Machine-learning estimates, not calculations

1. film of ZrSi(010) on Ba2MgWO6(100): surrogate r2SCAN+rVV10 (remark: this method failed a lab check: work of separation) interface separation energy 1.2 J/m2
2. Cmcm CrB(021) on R-3m Ba2NF(10-14): surrogate r2SCAN+rVV10 (remark: this method failed a lab check: work of separation) interface separation energy 2.1 J/m2